Neural-network predictions for materials that may not exist (not calculations)

Cu₂InPaTmBaS₆ (Cmcm) by ML-DFT (r2SCAN) => m_e* 3.1 mₑ
CaBaGeF₆ (C2) by ML-DFT (r2SCAN) => m_e* 1.52 mₑ
CsRuS₂O₈ (P222₁) by ML-DFT (r2SCAN) => m_e* 17.1 mₑ
ZnBi₂Se₄ (C2/m) by ML-r2SCAN+rVV10 => m_e* 0.249 mₑ
ordered Cs₀.₅K₀.₅ZnSb (P-3m1) by ML-r2SCAN+rVV10 => m_e* 0.250 mₑ
Ba₅Sb₂OS (P4₂nm) by ML-r2SCAN+rVV10 => m_e* 0.34 mₑ
Sn4SiSe6 (Cc) by ML-r2SCAN+rVV10 => m_e* 0.82 mₑ
C₄H₅As₃S (Cc) by ML-r2SCAN+rVV10 => m_e* 1.61 mₑ
UScBiO₆ (P-31c) by ML-DFT (r2SCAN) => m_e* 23.1 mₑ
VURbO₆ (P2₁/c) by ML-DFT (r2SCAN) => m_e* 19.7 mₑ
C15H12Cl2O2 (P-1) by ML-r2SCAN+rVV10 => m_e* 7.2 mₑ
InTiF6 (P-1) by ML-r2SCAN+U => m_e* 3.2 mₑ
MgLi₂Se₂ (C2/m) by ML-DFT (r2SCAN) => m_e* 0.32 mₑ
LaBO₃ (P2₁/m) by ML-r2SCAN+rVV10 => m_e* 2.44 mₑ
MgZr2O5 (C2/c) by ML-r2SCAN+U => m_e* 1.84 mₑ
ordered SrTe₀.₂₅S₀.₇₅ (R-3m) by ML-r2SCAN+rVV10 => m_e* 0.43 mₑ
Cs2Sc2NiMoO9 (P-1) by ML-DFT (r2SCAN) => m_e* 9.2 mₑ
Na3UGe2Se6 (C2/m) by ML-r2SCAN+rVV10 => m_e* 11.0 mₑ
AgCuV₅O₈ (P2₁) by ML-r2SCAN+U => m_e* 6.7 mₑ
C₈F₁₀MnN₄O₆ (P2₁/c) by ML-r2SCAN+rVV10 => m_e* 10.8 mₑ
AuBaK₂BO₃ (P6₃/mmc) by ML-DFT (r2SCAN) => m_e* 0.64 mₑ
Pu₂NpLi₃Se₆ (C2/m) by ML-DFT (r2SCAN) => m_e* 12.4 mₑ
AlMnRbO₄ (P2/m) by ML-r2SCAN+U => m_e* 3.1 mₑ
NbCuPO4F8 (P21/c) by ML-r2SCAN+rVV10 => m_e* 36 mₑ